Formula & Symmetry & Method & vib. free energy (50 K) [meV atom⁻¹] \\
\hline
Mg$_{13}$Ni$_4$O$_{18}$V & C2/m, monoclinic & ML-r²SCAN+U & 70.7 \\
Ga$_2$O$_6$Zn & C2/m, monoclinic & ML-r²SCAN+U & 71.3 \\
Ho2Ti2Au2S2O9 & P-4m2 & ML-r²SCAN+rVV10 & 62.4 \\
CuGeSe$_3$ & C2/m, monoclinic & ML-r²SCAN+rVV10 & 27.7 \\
K$_4$OTe$_7$Zn$_6$ & I$\bar{4}$, tetragonal & ML-r²SCAN & 22.4 \\
Ca6Ge3Br18Cl2 & P-1 & ML-r²SCAN+rVV10 & 20.5 \\
CsH2PO3 & P21/c & ML-r²SCAN & 131.3 \\
AgCs$_2$HO$_8$S$_2$ & P2$_1$/m, monoclinic & ML-r²SCAN & 90.5 \\
C$_6$H$_{20}$CoN$_2$O$_{12}$ & P$\bar{1}$, triclinic & ML-r²SCAN+U & 205.5 \\
CaO$_4$ScY & I4mm, tetragonal & ML-r²SCAN & 59.6 \\
Ag$_2$BaHfTe$_4$ & I$\bar{4}$, tetragonal & ML-r²SCAN+rVV10 & 14.4 \\
Ba$_3$Cu$_2$F$_2$S$_4$ & I4/mmm, tetragonal & ML-r²SCAN & 29.2 \\